Estimates, from a fitted model

Columns: ML-estimated band gap [eV]; ML-estimated volume per atom [Å³/atom]; ML-estimated highest phonon frequency [cm⁻¹]; ML-estimated thermal conductivity [W/(cm K)]
GeRh4S8: 1.0 16.60 434 0.0474
Dy4Si(SeO)4: 2.0 18.33 743 0.0163
Si0.9P0.1: 1.1 19.67 540 0.192
K0.12Cs1.88Te: 3.3 50.6 98.7 0.0061
Sn0.85Ge0.15Se: 0.9 26.4 200 0.0077
Ag6Cu(TeO5)2: 1.7 13.52 706 0.0117
Ba3SnSb2S8: 1.7 27.3 371 0.0063
Tl2CdGe0.95Sn0.05Te4: 0.73 31.2 217 0.00427
BiTeBr0.96F0.04: 0.58 33.9 168 0.0065
Zn2Fe2O5: 2.0 10.68 643 0.076
MgSnS4Hg: 2.2 23.0 378 0.0091
TmAsPbS4: 1.7 23.6 377 0.0074
Li3B3Si2O10: 8.1 9.09 1245 0.060
Cd3OSe2: 1.5 23.3 397 0.0305
Sr2ZnO2K2Se2: 3.0 22.5 501 0.0152
LiMgP0.94V0.06O4: 4.9 10.19 1148 0.0374
BaSe0.98O0.02: 3.5 35.5 130 0.0393
Mn3.2Ca0.8FeO5: 2.5 11.47 550 0.0293
La3In0.88Ga0.12Ge0.5S7: 2.6 24.0 405 0.0097
Cs2CdTe2 (space group Ibam): 3.0 44.6 149 0.0058
La5Te3CCl3Br2: 1.7 29.6 449 0.0084
KTm2Ag3Se5: 1.8 24.7 206 0.0072
Eu2CdGe2S6O: 2.3 23.2 559 0.0122
CsH4C3Cl3O: 5.2 17.15 3077 0.0096